Learned estimates of DFT results:

When the (210) surface of Sc8Be2B6Te3S (space group P4mm) is calculated with ML-r2SCAN meta-GGA, the work function is 3.57 eV.
We ran ML-r²SCAN+rVV10 on HgLi₂SiSe₄ (space group I4̄2m) and found that its mean lattice thermal conductivity with one isotope of each element at 300 K by the Boltzmann equation in r2SCAN is 1.78 W/(m K).